SbZrCu2 (Fm-3m) | ML-r2SCAN meta-GGA | interband ε2 (1.5 eV) 16
FeCu4ZnAu2 (P4/mmm) | ML-r2SCAN meta-GGA | interband ε2 (1.5 eV) 24
Ce3NiRh2Sn3 (P-62m) | ML-r2SCAN meta-GGA | interband ε2 (1.5 eV) 29
In2CrS4 (Fd-3m) | ML-r2SCAN+rVV10 | interband ε2 (1.5 eV) 0.9
Sc3AsPo2 (C2/c) | ML-r2SCAN meta-GGA | interband ε2 (1.5 eV) 7
Zn5Ga2Sn4 (P2/m) | ML-r2SCAN meta-GGA | interband ε2 (1.5 eV) 44
TiPt5Ge (P4/mmm) | ML-r2SCAN meta-GGA | interband ε2 (1.5 eV) 37
Hf12Ta11Sn3Ge4C8 (I-4) | ML-r2SCAN meta-GGA | interband ε2 (1.5 eV) 23
MgPd2Sb (I4/mmm) | ML-r2SCAN meta-GGA | interband ε2 (1.5 eV) 16
NiNbGa2 (Amm2) | ML-r2SCAN meta-GGA | interband ε2 (1.5 eV) 24
Ni3Bi2SeS (P2/m) | ML-r2SCAN meta-GGA | interband ε2 (1.5 eV) 23
Ca2Fe (I4/mmm) | ML-r2SCAN meta-GGA | interband ε2 (1.5 eV) 17
Ca5Si5Pd2Pt3 (Pnma) | ML-r2SCAN meta-GGA | interband ε2 (1.5 eV) 16
La2Ir5Pt5 (Pmmm) | ML-r2SCAN meta-GGA | interband ε2 (1.5 eV) 37
LaAg4Zn (F-43m) | ML-r2SCAN meta-GGA | interband ε2 (1.5 eV) 32
Zr2Pd3Ag (P4mm) | ML-r2SCAN meta-GGA | interband ε2 (1.5 eV) 12
Li2Zn2InAu (P4/mmm) | ML-r2SCAN meta-GGA | interband ε2 (1.5 eV) 23
GaPdAuIn (P-6m2) | ML-r2SCAN meta-GGA | interband ε2 (1.5 eV) 18
Ba3Ge3In (Cmcm) | ML-r2SCAN meta-GGA | interband ε2 (1.5 eV) 16
W3Mn (P2/m) | ML-r2SCAN meta-GGA | interband ε2 (1.5 eV) 35
Re8RuOs (C2) | ML-r2SCAN meta-GGA | interband ε2 (1.5 eV) 33
YNbMg2 (P4/nmm) | ML-r2SCAN meta-GGA | interband ε2 (1.5 eV) 32
Ba2La3Ga2 (C2/m) | ML-r2SCAN meta-GGA | interband ε2 (1.5 eV) 24
MnZr6Ge (I-43m) | ML-r2SCAN meta-GGA | interband ε2 (1.5 eV) 33